# Output of a DFT surrogate for possibly hypothetical materials

ML-r²SCAN with HSE06 band edges gives a substitutional nitrogen impurity at the oxygen site (NO) in TiZrCa2Si2O10 in P-1, #2 (Δμ at the growth limit of lowest defect ΔHf) (remark: further charges may be stable) a defect formation energy E^f for a mid-gap Fermi level of 2.16 eV.

ML-r²SCAN with HSE06 band edges gives a substitutional molybdenum impurity at the arsenic site (MoAs) in AlAs (aluminum arsenide) in F-43m, #216 (Δμ at the growth limit of lowest defect ΔHf) (remark: further charges may be stable) a defect formation energy E^f for a mid-gap Fermi level of 3.05 eV.